Surrogate-model predictions

Within estimated r2SCAN+rVV10, R-3m NaRhO2 (10-14) covered by P-4m2 CdZnTe2 (112) [zincblende (110)] is found to have a work of separation of 0.98 J/m².